Machine-learning estimates for known or invented materials

* Zn2OSe [No. 122], Se_i defect, in the growth limit that most favours this defect: ML-r2SCAN with HSE06 band edges (remark: further charges may be stable) defect formation energy with EF halfway between the VBM and CBM 2.9 eV
* Ba4Sr2Co4As5P2 [No. 107]: ML-r²SCAN B0 51 GPa
* Ba5Ca10Mg3 [No. 46]: ML-r²SCAN resistivity ρ at 300 K 94 μΩ·cm
* Hf2TiNi4Ga4 [Immm]: ML-r²SCAN elastic shear modulus 82 GPa
* ZnMnGe2O6 [No. 2]: ML-r2SCAN+U B0 121 GPa
* Rh(111)/monolayer WSSe (S side down): ML-r2SCAN+rVV10 work of adhesion W_adh for rigid separation 1.4 J m-2
* junction between GaAsP (56.25% P) and AlAsP (87.5% P) on a (110) GaAs substrate: ML-HSE06 + spin-orbit coupling (remark: this method failed a lab check) VBO (GaAs0.4375P0.5625 relative to AlAs0.125P0.875) 0.7 eV
* Nd2Y2Sb4O11 (1 3 1) [No. 2]: ML-r²SCAN (remark: 4f levels left out) ionization potential (IP) 4.8 eV